Surrogate-model predictions

sinoite (Si2N2O), S on N's site next to Zr on Si's site
functional: ML-estimated HSE06
remark: shallow levels aren't counted
location of ε(-1/-3) above the valence band edge: 6.35 eV

4H-SiC, Sn on the C sublattice paired with a single Be atom replacing Si at nearest-neighbour distance
functional: estimated HSE06
energy released by the reaction Be_Si(-1) + Sn_C(0) → Be_Si–Sn_C(-1): 2.12 eV

ZrO2, Sb_Zr bound to a nearest-neighbour Zr vacancy in the -3 charge state, monoclinic
functional: estimated r2SCAN
energy barrier for diffusion (excluding formation): 2.67 eV

beta-Si3N4 [P63/m], nearest-neighbour pair of P substituting for N and substitutional B on the Si site
functional: ML-predicted HSE06
binding energy (positive if they attract) (B_Si(0) + P_N(+2) → B_Si–P_N(+2)): 2.86 eV

hafnon, HfSiO4, nearest-neighbour pair of Te substituting for O and Ti occupying one Si site
functional: estimated HSE06
binding energy of the pair in charge state +5: 1.58 eV

rutile SnO2, Y occupying one Sn site adjacent to Ta substituting for Sn
functional: ML-predicted HSE06
binding energy for E_F pinned at the valence band's top: 0.13 eV

rutile GeO2 [P42/mnm], Hf_Ge-S_O complex
functional: ML-estimated HSE06
remark: shallow levels aren't counted
thermodynamic +4/+2 level above the valence band: 0.63 eV

wurtzite ZnO, Fe on the Zn site paired with a H_i interstitial
functional: ML-estimated HSE06
charge-conserving binding energy for Fe_Zn(+1) + H_i(+1) → Fe_Zn–H_i(+2): -0.5 eV

anatase TiO2 [I41/amd], O vacancy paired with an extra, interstitial Co atom
functional: ML-predicted HSE06
remark: shallow levels aren't counted
location of ε(+5/+4) above the valence band edge: 1.37 eV

c-Si, K_i defect adjacent to substitutional P on the Si site
functional: ML-estimated HSE06
energy gain upon P_Si(+1) + K_i(+1) + 2 e⁻ → P_Si–K_i(0): 0.08 eV

β-Ga2O3, substitutional phosphorus on the oxygen sublattice next to a Ti_Ga substitution
functional: ML-HSE06
defect-pair binding energy for P_O(+5) + Ti_Ga(+1) → P_O–Ti_Ga(+6): -1.42 eV

Cu2O [Pn-3m], F on O's site next to Ti on Cu's site
functional: estimated HSE06
complex binding energy for total charge 0: 0.91 eV

bixbyite Sc2O3, nearest-neighbour pair of O at an interstitial site and the Co interstitial
functional: surrogate HSE06
binding energy (positive if they attract) (Co_i(+2) + O_i(-2) → Co_i–O_i(0)): 1.5 eV

fcc Al, vacancy-mediated Ba_Al (V_Al partner)
functional: ML-estimated r2SCAN
hopping barrier for long-range diffusion: 1.91 eV

low quartz (SiO2), complex of an I_O substitution and an extra, interstitial fluorine atom
functional: ML-HSE06
Fermi-level-dependent binding energy at the conduction band's bottom: 0.86 eV

zinc-blende ZnSe [F-43m], nearest-neighbor pair of W replacing a Zn atom and As replacing a Se atom
functional: ML-HSE06
binding energy (positive if they attract) (As_Se(-1) + W_Zn(+1) → As_Se–W_Zn(0)): 0.85 eV

germanium, Ga atom occupying a Ge site next to Sb substituting for Ge
functional: ML-predicted HSE06
binding energy at E_F = the valence band's top: 0.44 eV

ZrSiO4, interstitial Y atoms with charge +1, zircon-type
functional: ML-HSE06
energy barrier for diffusion (excluding formation): 0.33 eV

C [Fd-3m], S on C's site next to interstitial vanadium (V, which isn't a vacancy)
functional: ML-predicted DFT-HSE06
remark: shallow levels aren't counted
trap level E_t − E_v (+2/+3): 0.62 eV

wurtzite AlN, nearest-neighbor pair of Fe at an Al site and Ba in place of one Al atom
functional: ML-predicted HSE06
stabilization energy of the pair in Ba_Al(+1) + Fe_Al(0) → Ba_Al–Fe_Al(+1): 0.5 eV

NiSi2 [Fm-3m], Cu migration by the vacancy mechanism, fluorite-type, on Si's site, paired with a vacancy of Si
functional: surrogate r2SCAN
rate-limiting migration barrier: 1.66 eV

sphalerite ZnTe, Cl_Te-Sb_Zn pair
functional: ML-estimated HSE06
binding energy (positive if they attract) (between neutral defects): 1.96 eV

bulk 2H-WS2, Mn at a site normally held by W and Ge occupying one W site side by side
functional: estimated HSE06
binding energy (positive if they attract) (Fermi level at mid-gap): 0.51 eV

wurtzite GaN [P63mc], Y at a site normally held by Ga as a nearest neighbour of S occupying one N site
functional: ML-predicted HSE06
energy lowering upon pairing, S_N(+1) + Y_Ga(0) → S_N–Y_Ga(+1): -0.15 eV